Rough figures, taken from calculations and perturbed at random.

The approximate HSE06 number for the binding energy (positive if they attract) (between neutral defects) of F on O's site next to Mg on Al's site in θ-Al2O3 (C2/m) is about 6.9 eV.
Method: approximate HSE06; property: migration barrier (along [0 0 1]); structure: Fe interstitial migration in α-quartz silica (#154, charge state +1, unpaired electrons: 3); value: about 0.30 eV.
With approximate r²SCAN, the activation energy of diffusion for In migration by the vacancy mechanism in Ti (P63/mmc, hcp, on Ti's site, paired with a vacancy of Ti) is about 3.29 eV.
[approximate r²SCAN] The segregation energy (from the interior of In0.25Ga0.75As) for the In₀.₂₅Ga₀.₇₅As/GaAs(001) heterojunction with an interfacial Cu interstitial (1.56×10¹⁴ cm⁻²) is about 0.09 eV.
For Zr interstitial migration in hexagonal lanthanum oxide (#164, charge state +2, unpaired electrons: 2), approximate HSE06 gives the migration barrier (within the (0 0 1) plane) as 1.6 eV.
Property: transition level above valence band (+1/0); system: Ca at the Y position in C-type yttrium oxide (remark: the host may rearrange around Ca_Y(+1)); approximate PBE0 value: 0.9 eV.
For a N vacancy complexed with Ge at the Al position in wurtzite aluminum nitride (#186) (remark: a lower state of Ge_Al–v_N(-3) may be missing), the approximate PBE0 transition level above valence band (-2/-3) is 5.31 eV.
Turning to the Ge-on-Si(111) heterointerface, the approximate r²SCAN conduction band offset (Ge less Si) amounts to about 0.23 eV.
For the valence offset (film less substrate) for the orthorhombic TaVO₅(100)/cubic LiCl(100) heterojunction, the approximate r²SCAN+rVV10 with HSE06 band edges value is about -2.2 eV.
This section concerns migration of the F_O–V_O pair in monoclinic zirconia (#14, charge state +1), whose top of the highest hop in which the guest moves in approximate HSE06 is 2.0 eV.
